Formula & Symmetry & System & Theory & Remark & Result \\
\hline
monolayer arsenene on Bi(01-12) & - & - & ML-r²SCAN+rVV10 with HSE06 band edges & this method failed a lab check & barrier height Φ$_{Bn}$ 0.7 eV \\
ZnSiP$_2$ (zinc silicon phosphide) & I$\bar{4}$2d, no. 122 & As incorporated on the Si sublattice & ML-DD-RSH-CAM & further charges may be stable & (+/0) thermodynamic transition level above the valence band edge 1.6 eV \\